Estimates, from a fitted model

Columns: ML-estimated ΔH_f [eV/atom]; ML-estimated bulk modulus [gigapascals]; ML-estimated volume per atom [Å³ per atom]; ML-estimated elastic modulus [GPa]
GdSBr | -2.3 36 27.6 46
H<sub>8</sub>ZnCl<sub>2</sub>O<sub>4</sub> | -1.1 23 11.02 28
CrFe3Br12 | -0.77 13 28.9 21
Nb<sub>6</sub>SnS<sub>8</sub> | -1.2 100 18.48 140
K2SnF6 (Fm-3m) | -3.0 24 15.50 31
Al<sub>5</sub>AgTe<sub>8</sub> | -0.56 34 30.6 44
VAl<sub>2</sub> | -0.24 120 14.70 200
Be<sub>3</sub>Sc<sub>2</sub>S<sub>6</sub> | -1.6 69 17.64 100